Estimated by a model fitted to DFT

Crystal & Space group & System & Functional & Result \\
\hline
4H-SiC & P63mc & S_C substitution beside substitutional Cl on the C sublattice & estimated HSE06 & energy gain upon Cl_C(0) + S_C(0) → Cl_C–S_C(0) 0.72 eV \\
bixbyite Y2O3 & - & complex of strontium at an yttrium site and an oxygen atom at an interstitial site & surrogate HSE06 & pair binding energy for a Fermi level at mid-gap -0.38 eV \\
θ-Al2O3 & - & 1NN complex of N at an interstitial site with the Cd_Al substitutional defect & ML-HSE06 & binding energy associated with Cd_Al(0) + N_i(+1) → Cd_Al–N_i(+1) 1.27 eV \\
wurtzite ZnO & - & Ga on Zn's site next to interstitial K & ML-estimated HSE06 & binding energy (positive if they attract) (Fermi level at the conduction band's bottom) -0.5 eV \\
wurtzite AlN & P63mc & empty N lattice site with Ta occupying one Al site as its nearest neighbour & estimated HSE06 & charge-conserving binding energy for Ta_Al(0) + v_N(-1) → Ta_Al–v_N(-1) 3.55 eV \\
2H-WSe2 & - & substitutional Br on the Se sublattice paired with Zr at a W site & ML-HSE06 & neutral complex dissociation energy 2.05 eV \\
Si-I & - & nearest-neighbor pair of a H_i interstitial and a Cr atom at an interstitial site & surrogate HSE06 & binding energy evaluated at the valence band's top 0.26 eV \\
CuAu-type InGaAs2 & - & Li at a Ga site paired with a K_i interstitial, an ordered alloy & ML-HSE06 & neutral-state association energy 1.24 eV \\
tetragonal SrTiO3 & - & Ta_Ti-Zr_Ti pair & estimated HSE06 & binding energy (Fermi level at the host's own trapped hole's level) -0.13 eV \\
germanium & - & nearest-neighbour configuration of the B_Ge substitutional defect and one N atom in an interstitial position & estimated HSE06 & binding energy for E_F pinned at the valence band's top 1.07 eV \\
β-Ga2O3 & - & nearest-neighbour configuration of a single Mo atom replacing Ga and one Cl atom in an interstitial position & estimated HSE06 & neutral-state association energy 0.71 eV \\
hexagonal GeO2 & - & Al on the Ge site paired with a Li interstitial & ML-estimated HSE06 & energy lowering upon pairing, Al_Ge(-1) + Li_i(+1) → Al_Ge–Li_i(0) 1.03 eV \\